These calculated values have been blurred a little, so none is exact

approximate HSE06 gives Ag on interstitial sites [+2] in LiTaO3 (rhombohedral, unpaired electrons: 1) a long-range migration barrier (within the (0 0 1) plane) of 1.27 eV.